Neural-network predictions for materials that may not exist (not first-principles results).

## P63/mmc Zr2N2S(0001) on a Pnma YAlO3(100) substrate, lattice match 2
ML-r2SCAN+rVV10 with HSE06 band edges results
ΔEc (film relative to the substrate): -3.26 eV

## BiFeTeO6 in No. 43
ML-r²SCAN results
square of the maximum thickness-mode electromechanical coupling factor: 1.86 %